# Values estimated by a neural network for real and hypothetical materials

Task: estimate the ML-r²SCAN result for Zn8Ga6Al in P63mc.
Answer: cohesive energy with spin-orbit coupling 2.1 eV/atom

Task: estimate the ML-r²SCAN result for KO₅UV in C2/c.
Answer: formation energy with spin-orbit coupling -3.0 eV/atom

Q: What does ML-r²SCAN give for Fe₅₈Hf₁₁Si₂₂B₉ amorphous alloy (at.%) (remark: a learned potential made the glass)?
A: The mean coordination is 12.

Q: What does ML-r²SCAN give for F₆Mg₂Zn in Pnnm?
A: The estimated gap slope with log volume is -2.5 eV.